Estimates for ideal, clean interfaces

1. Pm-3m TmIn3 (110) covered by Fm-3m Ir (100): estimated r²SCAN+rVV10 work of separation 3.97 J/m2
2. YB-terminated aluminium diboride-type YB2 (11−21) with an Au (111) overlayer: estimated r²SCAN+rVV10 (remark: this method has passed no lab check, and failed one on pairs that react) work of separation 2.48 J/m2
3. P4/nmm BiOBr (001) covered by P-4m2 HgCdTe2 (100) [zincblende (110)]: estimated r²SCAN+rVV10 work of separation 0.17 J/m2
4. Fm-3m CdF2 (111) covered by Fm-3m Tl2PtCl6 (111): estimated r²SCAN+rVV10 work of separation 0.36 J/m2
5. R-3m YOF(0001) on P4bm Ba2TiSi2O8(110): estimated r²SCAN+rVV10 work of separation 0.76 J/m2
6. P6/mmm SrAg5 (0001) covered by Pm-3m YPt3 (100): estimated r²SCAN+rVV10 work of separation 3.23 J/m2
7. P3_121 GeO2 (10-10) covered by P6_3/mmc V2GaC (0001): estimated r²SCAN+rVV10 (remark: this method failed a lab check: work of separation) work of separation 4.34 J/m2
8. P-3m1 CaZn2P2 (10-11) covered by Fm-3m NaCl (100): estimated r²SCAN+rVV10 work of separation 0.48 J/m2
9. R-3m Ca2Pt3O8 (0001) covered by P6_3/mmc Ti2AlC (0001): estimated r²SCAN+rVV10 (remark: this method failed a lab check: work of separation) work of separation 6.96 J/m2
10. scheelite-type HfGeO4 (112) with a Ce (001) overlayer: estimated r²SCAN+rVV10 (remark: this method failed a lab check: a work of adhesion's change between two substrates) work of separation 3.07 J/m2
11. Pnma Ca3SiO (001) covered by Cmcm Nb2B3 (010): estimated r²SCAN+rVV10 (remark: this method failed a lab check: work of separation) work of separation 1.27 J/m2
12. Fm-3m SrO(100) on R-3 BaSnF6(10-10): estimated r²SCAN+rVV10 work of separation 0.51 J/m2